Surrogate-model predictions (not first-principles results)

1. Ag2 Cs1 Ge2 Sr1 (#1): ML-DFT (r2SCAN) ρ(300 K) 61 micro-ohm cm
2. C6 Ge1 Hf3 N2 Sc6 (#166): ML-DFT (r2SCAN) ρ(300 K) 26.5 micro-ohm cm
3. Al1 Ga1 Ti1 V3 (#7): ML-DFT (PBEsol) ρ(300 K) 131 micro-ohm cm
4. Au4 Ca1 Cd2 (#139): ML-DFT (r2SCAN) ρ(300 K) 12.6 micro-ohm cm
5. Ca4 Ga8 Mo3 Zn6 (#44): ML-DFT (r2SCAN) ρ(300 K) 71 micro-ohm cm
6. Nb6 Pd3 Ti1 (#144): ML-DFT (PBEsol) ρ(300 K) 95 micro-ohm cm
7. Br4 O3 Tc2 (#12): ML-DFT (PBEsol) ρ(300 K) 42.2 micro-ohm cm
8. Nb3Sb2 (I4/mmm): ML-DFT (r2SCAN) ρ(300 K) 32.9 micro-ohm cm
9. germanium ditelluride (#164): ML-PBEsol + spin-orbit coupling ρ(300 K) 34.0 micro-ohm cm
10. In1 Sc1 Sn1 (#63): ML-DFT (r2SCAN) ρ(300 K) 21.9 micro-ohm cm
11. Ba1 Cu1 Ga1 (#62): ML-DFT (r2SCAN) ρ(300 K) 106 micro-ohm cm
12. Fe3 In1 (#223): ML-DFT (r2SCAN) ρ(300 K) 20.1 micro-ohm cm
13. Au3 P1 Zn1 (#129): ML-DFT (r2SCAN) ρ(300 K) 30.2 micro-ohm cm
14. Al12 La1 Mg3 Rh2 (#164): ML-DFT (r2SCAN) ρ(300 K) 24.9 micro-ohm cm
15. Ga1 Hg2 Sc1 (#225): ML-DFT (r2SCAN) ρ(300 K) 36.4 micro-ohm cm
16. Mg2 Pt3 Si1 (#121): ML-DFT (r2SCAN) ρ(300 K) 18.2 micro-ohm cm
17. Pb1 Pd1 Sr1 (#189): ML-PBEsol + spin-orbit coupling ρ(300 K) 52 micro-ohm cm
18. Nd1 Ni2 Sn1 (#51): ML-DFT (r2SCAN) ρ(300 K) 34.2 micro-ohm cm
19. CeReH9 (P63/mmc): ML-DFT (r2SCAN) ρ(300 K) 87 micro-ohm cm
20. Cr5 Cu1 S8 (#216): ML-DFT (r2SCAN) ρ(300 K) 124 micro-ohm cm
21. Ba1 O1 Tl1 (#71): ML-DFT (r2SCAN) ρ(300 K) 54 micro-ohm cm
22. Ru2 Sr5 (#15): ML-DFT (r2SCAN) ρ(300 K) 92 micro-ohm cm
23. B3 Cr4 N1 (#63): ML-DFT (r2SCAN) ρ(300 K) 50 micro-ohm cm
24. Be1 Ru1 (#221): ML-DFT (PBEsol) ρ(300 K) 10.4 micro-ohm cm
25. Ag1 Ba8 Sr2 (#12): ML-DFT (r2SCAN) ρ(300 K) 108 micro-ohm cm
26. Ca5 Hf4 (#87): ML-DFT (PBEsol) ρ(300 K) 88 micro-ohm cm
27. Al2 C3 Mo5 (#166): ML-DFT (PBEsol) ρ(300 K) 39.1 micro-ohm cm
28. Sc6SbS5 (C2/m): ML-DFT (PBEsol) ρ(300 K) 44.5 micro-ohm cm
29. LaBiS (Fmm2): ML-DFT (r2SCAN) ρ(300 K) 41.9 micro-ohm cm
30. Ir1 Mn1 Pd1 (#43): ML-DFT (r2SCAN) ρ(300 K) 53 micro-ohm cm
31. S4 Zr5 (#87): ML-DFT (PBEsol) ρ(300 K) 94 micro-ohm cm
32. In1 Lu2 Si2 (#127): ML-DFT (r2SCAN) ρ(300 K) 31.4 micro-ohm cm